ML-r2SCAN predicts that trigonal Pa2 Re3 in P-3m1, No. 164 has a modulus of elasticity in shear of 40 GPa.